Estimated by a model fitted to DFT

At the ML-estimated hybrid DFT (HSE06) level, the Cu_{i}–La_{Hf} center in orthorhombic hafnium dioxide [No. 29] (remark: shallow levels aren't counted) shows a (0/2-) thermodynamic transition level above the valence band edge of 4.98 eV. According to ML-estimated hybrid DFT (HSE06), the Si_{Zr}–In_{Zr} center in baddeleyite (zirconium oxide) (remark: shallow levels aren't counted) has a (2-/3-) thermodynamic transition level above the valence band edge of 5.05 eV. At the ML-hybrid DFT (HSE06) level, Si on N's site next to interstitial O in wurtzite AlN [P63mc] (remark: shallow levels aren't counted) shows a (3+/2+) thermodynamic transition level above the valence band edge of 1.41 eV. At the surrogate hybrid DFT (HSE06) level, the Zr_{Si}–Sb_{Si} center in α-quartz silicon dioxide (remark: shallow levels aren't counted) shows a (+/-) thermodynamic transition level above the valence band edge of 4.53 eV.